Mg(0001)/La-terminated La2SiO5(010)
functional: ML-r2SCAN+rVV10
remark: this method failed a lab check
interface separation energy: 0.76 J m-2